Estimates for ideal, clean interfaces

La(111) (Fm-3m) on an AgGaTe₂(103) (I-42d) substrate was studied in surrogate r2SCAN+rVV10 (remark: this method failed a lab check: work of separation), where its work of separation equals 2.22 J/m².

MnAl(201) (P4/mmm) on an InTe(111) (Fm-3m) substrate was studied in surrogate r2SCAN+rVV10, where its work of separation equals 1.65 J/m².